Compound & Symmetry & Method & Rigidity modulus [GPa] \\
\hline
MoCuO & #63 & ML-r2SCAN & 61 \\